# Predictions of a model fitted to DFT for possibly hypothetical materials

According to ML-r2SCAN+U, RbBaYWO6 (F-43m) has a high-frequency dielectric constant of 4.37.
According to ML-r²SCAN, Ho2VO8P (I-4m2, tetragonal) has an electronic contribution to the dielectric constant from r2SCAN of 3.58.
At the ML-HSE level, ordered CaSe0.8S0.2 (P-31m, trigonal) shows a high-frequency dielectric constant of 4.86.
At the ML-r²SCAN level, K2InBr5 (I4/mcm, tetragonal) shows an electronic contribution to the dielectric constant from r2SCAN of 3.16.